# ML estimates for real and hypothetical materials

YSiIn [P-62m]
functional: ML-DFT (r2SCAN)
remark: without LO-TO splitting
highest zone-center phonon: 316 cm-1

tetragonal NaKBeF4 [No. 82]
functional: ML-DFT (r2SCAN)
remark: without LO-TO splitting
highest zone-center phonon: 766 cm-1

monoclinic Fe3Ga7O14 [No. 9]
functional: ML-r2SCAN+U
remark: without LO-TO splitting
highest zone-center phonon: 737 cm-1

tetragonal Li2CaV4O12 [No. 125]
functional: ML-DFT (r2SCAN)
remark: without LO-TO splitting
highest zone-center phonon: 1004 cm-1